# Machine-learning estimates for known or invented materials (not first-principles results)

With ML-r2SCAN+rVV10, we obtain for the (001) facet of Hg$_{11}$Pb$_3$Se$_4$S$_{20}$ (P$\bar{1}$) an E$_{vac}$ − E$_{VBM}$ of 5.5 eV.
With ML-HSE06, we obtain for Ba$_3$Lu$_{16}$Ge$_6$O$_{37}$ (Iba2) an optical dielectric constant of 3.8.
With an ML model of the study of adsorption in HSE06+D4 (starting from r2SCAN's structures), we obtain for the (10$\bar{1}$2) facet of Ti$_3$Mn$_2$Ga$_5$RhN$_9$ (P$\bar{3}$1m) a hydrogen adsorption energy E$_{ads}$ at the HSE06-D4 level of -0.8 eV.
Calculations on P63/mmc Zr(10-11) on Pnma Mg2SiO4(101) with ML-r2SCAN+rVV10 (remark: this method failed a lab check) yield a work of interfacial separation of 1.9 J m-2.